tetragonal BaS3(100)/cubic MgSe(100) junction by ML-r²SCAN+rVV10 (remark: this method failed a lab check) → work of separation 0.44 J/m²
cubic LiTl(111)/hexagonal BeO(0001)A junction by ML-r²SCAN+rVV10 (remark: this method failed a lab check) → work of separation 1.21 J/m²
cubic FeNi3(111)/monoclinic LuNbO4(110) junction by ML-r²SCAN+rVV10 (remark: this method failed a lab check) → work of separation 1.24 J/m²
hexagonal NbN(10-10)/hexagonal YCuO2(11-22) junction by ML-r²SCAN+rVV10 (remark: this method failed a lab check) → work of separation 1.43 J/m²
tetragonal TaO2(100)/orthorhombic BiNbO4(010) junction by ML-r²SCAN+rVV10 (remark: this method failed a lab check) → work of separation 0.86 J/m²
tetragonal TeO2(110)/triclinic HfZrO4(101) [baddeleyite (-101)] junction, fit 2 by ML-r²SCAN+rVV10 (remark: this method failed a lab check) → work of separation 1.33 J/m²
cubic ZrN(100)/cubic SrS(100) junction by ML-r²SCAN+rVV10 (remark: this method failed a lab check) → work of separation 0.65 J/m²
hexagonal TaB2(0001)/cubic FeS2(100) junction by ML-r²SCAN+rVV10 (remark: this method failed a lab check) → work of separation 3.39 J/m²
tetragonal WB(112)/cubic PbSe(110) junction by ML-r²SCAN+rVV10 (remark: this method failed a lab check) → work of separation 1.22 J/m²
rhombohedral Pd20Te7(11-20)/orthorhombic Sn2S3(101) junction by ML-r²SCAN+rVV10 (remark: this method failed a lab check) → work of separation 0.90 J/m²
F-43m CuI(100) on I-42d ZnSnAs2(110), fit 2 by ML-r²SCAN+rVV10 (remark: this method failed a lab check) → work of separation 0.66 J/m²
Fm-3m CeO2(111) on Cmcm TiSi2(010) by ML-r²SCAN+rVV10 (remark: this method failed a lab check) → work of separation 2.54 J/m²
4H SiC(11-20)/cubic LaPb3(111) junction by ML-r²SCAN+rVV10 (remark: this method failed a lab check) → work of separation 1.83 J/m²
SnSe(100) [Pnma]/rhombohedral NaHF2(11-20) junction, fit 2 by ML-r²SCAN+rVV10 (remark: this method failed a lab check) → work of separation 0.22 J/m²
cubic YP(100)/cubic FeS2(100) junction by ML-r²SCAN+rVV10 (remark: this method failed a lab check) → work of separation 1.09 J/m²
Fm-3m Rb2S(111) on F-43m AlAs(110) by ML-r²SCAN+rVV10 (remark: this method failed a lab check) → work of separation 0.21 J/m²
Im-3m Na(110) on C2/c MgGeO3(110) by ML-r²SCAN+rVV10 (remark: this method failed a lab check) → work of separation 0.81 J/m²
cubic PbTe(100)/cubic Si(100) junction by ML-r²SCAN+rVV10 (remark: this method failed a lab check) → work of separation 1.10 J/m²
Fm-3m CoSi2(111) on P42/mnm MnO2(100), fit 2 by ML-r²SCAN+rVV10 (remark: this method failed a lab check) → work of separation 2.99 J/m²
tetragonal TaAs(001)/tetragonal PrOI(001) junction by ML-r²SCAN+rVV10 (remark: this method failed a lab check) → work of separation 0.70 J/m²
tetragonal HfSiO4(101)/orthorhombic YCuS2(001) junction, fit 3 by ML-r²SCAN+rVV10 (remark: this method failed a lab check) → work of separation 0.88 J/m²
I4/mmm La2O2Te(101) on Pca21 HfO2(100) by ML-r²SCAN+rVV10 (remark: this method failed a lab check) → work of separation 0.97 J/m²
hexagonal Cr2AlC(0001)/hexagonal ZrNi3(0001) junction by ML-r²SCAN+rVV10 (remark: this method failed a lab check) → work of separation 5.07 J/m²
trigonal BaMg2As2(0001)/monoclinic B4C(010) junction, fit 2 by ML-r²SCAN+rVV10 (remark: this method failed a lab check) → work of separation 2.20 J/m²
trigonal Sc2C(0001)/rhombohedral PdCoO2(01-12) junction by ML-r²SCAN+rVV10 (remark: this method failed a lab check) → work of separation 4.29 J/m²
cubic TiN(100)/orthorhombic CdP2(110) junction, fit 3 by ML-r²SCAN+rVV10 (remark: this method failed a lab check) → work of separation 0.72 J/m²
Fmmm Cs2P3(111) on P21/c La2Si2O7(011) by ML-r²SCAN+rVV10 (remark: this method failed a lab check) → work of separation 0.69 J/m²
hexagonal Mg(0001)/cubic CeO2(111) junction by ML-r²SCAN+rVV10 (remark: this method failed a lab check) → work of separation 1.67 J/m²
orthorhombic ScAlN2(010) [wurtzite (10-10)]/cubic ZrO2(110) junction by ML-r²SCAN+rVV10 (remark: this method failed a lab check) → work of separation 2.21 J/m²
Pm-3m ZrIr3(110) on Fd-3m Si(110) by ML-r²SCAN+rVV10 (remark: this method failed a lab check) → work of separation 5.12 J/m²
monoclinic Bi2Se3O10(11-1)/tetragonal Sr2TiO4(001) junction by ML-r²SCAN+rVV10 (remark: this method failed a lab check) → work of separation 0.75 J/m²
orthorhombic Pd7Se4(010)/trigonal SrMg2N2(10-11) junction by ML-r²SCAN+rVV10 (remark: this method failed a lab check) → work of separation 1.51 J/m²